NiBi$_{3}$ (Im$\bar{3}$) by ML-r2SCAN+rVV10 -> daylight transmittance of a 10 nm film 18 %
TaNbVIr$_{5}$ (I4/mmm) by ML-r²SCAN -> daylight transmittance of a 10 nm film 12 %